# Estimates from a network trained on simulations (not first-principles results)

InP(100) contacted by YGa₂ was studied in ML-r2SCAN with HSE06 band edges (remark: this method failed a lab check), where its barrier height ΦBn equals 0.15 eV. PdPb2 on Ge(001) was studied in ML-r2SCAN, where its energy per unit interface area equals 0.59 J/m2.